Surrogate-model predictions for materials that may not exist (not simulated directly):

1. orthorhombic MgTl2RbF5 (013) surface (Immm), from the bulk band edges: ML-DFT (r2SCAN) ionization energy 6.1 eV